Machine-learning estimates for real and hypothetical materials:

[ML-RPBE] tetragonal AlCu4Ni4(301) surface (space group I4/mmm): E_ad of N using RPBE = 0.2 eV
[ML-r2SCAN meta-GGA] orthorhombic HgPt4B4(010) surface (space group Immm): hydrogen adsorption energy calculated with the r²SCAN functional = -0.3 eV
[an ML model of the study of adsorption in HSE06 (starting from r2SCAN's structures)] orthorhombic CaSc2N(010) surface (space group Cmcm): DFT-HSE06 adsorption energy of atomic hydrogen = -1.0 eV
[ML-r2SCAN meta-GGA] Y2Cu2In (space group Immm), (100) surface: oxygen adsorption energy calculated with the r²SCAN functional = -3.1 eV